Surrogate-model predictions

P63/mmc SrIn2P2(0001) on F-43m SiGe(110)
functional: surrogate r2SCAN+rVV10
work of separation per unit area: 2.04 J/m2